Estimates, from a fitted model

# ML-estimated formation energy [eV/atom]; ML-estimated Debye temperature [kelvins]
H₃NiPSe₅: -0.20 197
P2₁/c O₃SeTl₂: -0.9 151
Ga17Co10: -0.29 407
SrSiCl6: -2.0 213
BaO₃W: -2.6 410
C₃K: 0.11 282
AgDySn₂Sr₂: -0.67 222
HN₂Na: -0.07 340
Pr2As6SeO17: -1.9 344
Al₃BiO₆: -2.8 483
Fd3̄m RhTi₂: -0.55 347
NNd₅O₂Se₄: -2.6 255
F₂FeH: -1.8 366
Ba3LuRh8: -0.34 189
Fe3Pb: 0.17 256
C2/c BaCl₂O₆: -0.9 232
Al₇H₂₇Mg₃: -0.08 458
I₂LiO₆Rb: -1.1 235
CeCl₆K₂Na: -2.4 211
PbPd₂: -0.32 179
Ir₀.₀₄Ru₀.₉₆Zr: -0.70 380
CdOTl: -0.70 144
Fm-3m GeRh3: -0.36 340
La₂MoNiO₆: -2.8 394
Cs₂Mo₂O₁₀Te: -1.9 247
Im3̄m Cd₃Si₇: 0.15 337
HfGeOsSe4S2: -0.73 199
Mn₃Zr: -0.20 376
Cs₄Sn₂₄: -0.18 159
CF₂O₃Zn₂: -2.0 425
Cmcm Rh2Ga: -0.47 324
Ga₃P: -0.22 312